Estimates for ideal, clean interfaces

ML-estimated r2SCAN+rVV10 run on Pm-3m Pd3Sn(111) on Fm-3m Cu(111) finished: work of separation (WoS) = 3 J m-2
ML-estimated r2SCAN+rVV10 run on Immm V3B4(001) on I41md NbAs(001) finished: work of separation (WoS) = 4.5 J m-2
ML-estimated r2SCAN+rVV10 run on lanthanum tristannide (111) (Pm-3m)/V3S (110) (I-42m) stack finished: work of separation (WoS) = 2 J m-2
ML-estimated r2SCAN+rVV10 run on Fm-3m NiSi2(111) on P6/mmm YCo5(10-10) finished: work of separation (WoS) = 3.9 J m-2
ML-estimated r2SCAN+rVV10 run on CaPtO3 (001) (Cmcm)/scandium oxysulfide (0001) (P63/mmc) stack finished: work of separation (WoS) = 1.1 J m-2
ML-estimated r2SCAN+rVV10 run on strontium hafnate (101) (Pnma)/barium titanate (100) (P4mm) stack finished: work of separation (WoS) = 3.1 J m-2
ML-estimated r2SCAN+rVV10 run on HoRh (110) (Pm-3m)/magnesium molybdate (110) (C2/m) stack (remark: this method failed a lab check: work of separation) finished: work of separation (WoS) = 1.3 J m-2
ML-estimated r2SCAN+rVV10 run on HfW2 (111) (Fd-3m)/InGaSb2 (001) (P-4m2) [zincblende (100)] stack (remark: this method failed a lab check: work of separation) finished: work of separation (WoS) = 3.5 J m-2
ML-estimated r2SCAN+rVV10 run on iron (110) (Im-3m)/PdCoO2 (01-12) (R-3m) stack finished: work of separation (WoS) = 3.4 J m-2
ML-estimated r2SCAN+rVV10 run on cobalt distannide (110) (I4/mcm)/potassium azide (112) (I4/mcm) stack (remark: this method failed a lab check: work of separation) finished: work of separation (WoS) = 0.4 J m-2
ML-estimated r2SCAN+rVV10 run on dimolybdenum carbide (010) (Pbcn)/germanium (111) (Fd-3m) stack (remark: this method failed a lab check: work of separation) finished: work of separation (WoS) = 2.8 J m-2
ML-estimated r2SCAN+rVV10 run on P21/m ZrTe3(10-1) on Pm-3m MgPd(110) finished: work of separation (WoS) = 1.5 J m-2
ML-estimated r2SCAN+rVV10 run on R-3c LaCuO3(11-20) on F-43m HfPdSn(110) (remark: this method failed a lab check: work of separation) finished: work of separation (WoS) = 3.9 J m-2
ML-estimated r2SCAN+rVV10 run on Pt3Sn (111) on Sr-terminated SrVO3 (001) (remark: this method has passed no lab check, and failed one on pairs that react) finished: interfacial cleavage energy = 1.3 J m-2
ML-estimated r2SCAN+rVV10 run on Fdd2 Y3Ge5(011) on P-4m2 AlGaAs2(001) [zincblende (100)] (remark: this method failed a lab check: work of separation) finished: work of separation (WoS) = 1.4 J m-2
ML-estimated r2SCAN+rVV10 run on lead bromide (100) (Pnma)/magnesium tantalate (100) (P42/mnm) stack finished: work of separation (WoS) = 0.5 J m-2